Within ML-r²SCAN, dilute-limit V incorporation in hexagonal Ti in P63/mmc is found to have a heat of solution from its element of 0.46 eV. La2SiO5(100) covered by AgMg(110) was studied in ML-r2SCAN+rVV10 (remark: this method failed a lab check), where its work of separation equals 0.99 J/m². A substitutional Li impurity at the Cd site (LiCd) in triclinic CdSc22TcSe24S24 in P1 (in the growth that favours it most) was studied in ML-r2SCAN+rVV10 with HSE06 band edges (remark: further charges may be stable), where its formation energy with Fermi level in mid gap equals -0.02 eV. 1L-ZrNCl on a PdBi2 electrode was studied in ML-r2SCAN+rVV10 with HSE06 band edges (remark: this method failed a lab check), where its electron barrier equals 0.14 eV. Within ML-RPBE, the (10-11) surface of rhombohedral Mg3MnNi8 in R3m is found to have an adsorption energy of N by RPBE of -0.37 eV. Within ML-HSE06, tetragonal Y3Hf3CrN6 in P42mc is found to have a predicted band gap of 0.00 eV. Within ML-HSE06, La6GeSe2S3 in I212121 is found to have a predicted band gap of 0.00 eV. The (010) surface of Cr2GeSe4 in P21/c was studied in ML-r2SCAN+rVV10, where its ionization energy equals 5.17 eV. Within ML-r²SCAN, orthorhombic ScAl2Co5Sn5 in Cmcm is found to have a formation energy of -0.17 eV/atom. Ca0.5Pb0.5SnO3/Ba0.5Sr0.5Zr0.25Ti0.75O3 on Sr0.5Pb0.5Zr0.25Sn0.75O3(001) was studied in an ML model of a dielectric-dependent hybrid with spin–orbit coupling (remark: this method failed a lab check), where its hole barrier from the first layer into the second equals 0.45 eV. bilayer NiGeTe was studied in ML-r2SCAN+rVV10 (remark: this method failed a lab check), where its work of separation equals 0.481 J/m². Within ML-r2SCAN+rVV10, hexagonal Hf(0001)/TiSi2(010) (Cmcm) (remark: this method failed a lab check) is found to have a work of separation of 4.70 J/m². The (010) surface of monoclinic Mg2ZnO3 in Cc (from the bulk band edges) was studied in ML-HSE06, where its ionization energy equals 6.75 eV. Within ML-r2SCAN+rVV10, orthorhombic Y3GeS2 in Immm is found to have a shear modulus of 60 GPa. Within ML-HSE06, tetragonal Rb3SrAg2(SCN)7 in I-42m is found to have a predicted band gap of 4.56 eV. orthorhombic Sr2Y10Al3SiC2 in Pmm2 was studied in ML-r²SCAN, where its bulk modulus equals 55 GPa. a RhPb2/α-Ga2O3(0001) Schottky contact was studied in ML-r2SCAN with HSE06 band edges (remark: this method failed a lab check), where its electron barrier equals 1.59 eV. Within ML-r2SCAN+U, cubic Ba3La2Ti2InO11 in Fm-3m is found to have a formation energy of -3.25 eV/atom. Si25.8Al11.2Ta1.5O40N21.5 glass was studied in an ML model of a learned potential, where its density equals 2.98 g/cm³. The (0001) surface of hexagonal VFe3Ge2 in P63/mmc was studied in ML-BEEF-vdW, on RPBE's structures, where its adsorption energy of O by BEEF-vdW equals -0.73 eV. monoclinic Cs2Sr3GaI9 in Cm was studied in ML-r2SCAN+rVV10, where its static dielectric constant equals 8.6. a Gd/Ga2AsSb(001) Schottky contact was studied in ML-r²SCAN, where its interface energy equals -3.41 J/m². trigonal Sr2Hf2Zn2Si2PbO13 in P3 was studied in ML-r²SCAN, where its static dielectric constant equals 24.3. Within ML-HSE06, rhombohedral Na3Pu3BiS8 in R-3m is found to have a predicted band gap of 0.00 eV.